Machine-learning estimates, not calculations

crystal  symmetry  system  method  migration barrier [eV]
diamond-cubic Si  -  silicon-vacancy-assisted migration of silicon-site rhenium, q = +1  estimated HSE  2.33
zincblende ZnSe  -  Alᵢ migration, q = 0  ML-r²SCAN  1.01
tetragonal SnO  -  oxygen-vacancy-assisted migration of oxygen-site tellurium, q = +2  ML-HSE  2
diamond-cubic C  -  Agᵢ migration, q = 0  surrogate HSE  1.86
zincblende CdTe  -  Fᵢ migration, q = -1  ML-predicted r²SCAN  0.87
SiC  P63mc  I migration by the vacancy mechanism, 4H, on Si's site, paired with a vacancy of Si, charge -1  ML-predicted HSE  5.22
polar orthorhombic HfO₂  -  hafnium-vacancy-assisted migration of hafnium-site rhenium, q = -1  surrogate HSE  3.09
α-quartz SiO₂  -  Hᵢ migration, q = -1  ML-predicted HSE  0.82
θ-Al₂O₃  -  Nbᵢ migration, q = +2  estimated HSE  1.42
wurtzite AlN  -  aluminum-vacancy-assisted migration of aluminum-site strontium, q = -4  estimated r²SCAN  2.97
wurtzite ZnO  -  Moᵢ migration, q = +6  ML-predicted HSE  1.95
rhombohedral LiTaO₃  -  Sᵢ migration, q = +2  estimated HSE  1.28